Estimates, from a fitted model

# ML-estimated band gap [eV]; ML-estimated Young's modulus [gigapascals]; ML-estimated heat conductivity [W/mK]; ML-estimated highest Γ-point phonon frequency [cm⁻¹]
Sn0.971Al0.029S: 1.13 47.2 1.3 299
Zn0.98Hg0.02Te: 2.09 60 6.5 187
Ag0.4K0.6AsSe2: 1.68 27.1 0.63 263
orthorhombic Bi2S2IF (space group #62): 1.44 38.4 0.73 352
rhombohedral Bi0.92Y0.08FeO3 (space group #161): 2.27 117 3.2 655
LaZn3As0.04P2.96: 0.39 105 2.7 335
Ge0.9Si0.1O2: 5.14 90 8 1023
P2S0.03W4.97O19: 3.10 131 4.3 1228
In1.65CuBi0.35O3.5: 2.20 122 2.9 650
K10AsSe3O12F9: 4.74 31.0 0.9 907
Zn3TlSmRb6S8: 2.76 35.2 0.52 351
Bi1.63Sb0.37Te1.7Se1.3: 0.21 51 0.8 163
Nd10S19: 2.01 102 1.9 352
Ag2MgSeI2: 2.56 23.1 0.22 275
Bi8Rb2S13: 1.06 43.6 0.63 303
Cs1.2Li0.8CdSe2O6: 4.74 46.5 0.9 826
K6Sb2P6S21: 2.52 22.1 0.9 571
CsHf1.2W0.8O6: 3.52 140 1.8 971
Tl10BiSb3As2S18: 1.46 26.3 0.39 396
Rb2Zn3S4 (space group P2/c): 3.78 47.7 1.4 363
FeRbBr4: 2.11 13.6 1.0 270
Cu2FeBr6: 1.49 22.8 1.6 261
Sr2Al0.5Ba1.5O5: 3.86 106 1.2 639
CaPtP2O8: 2.54 114 3.8 1127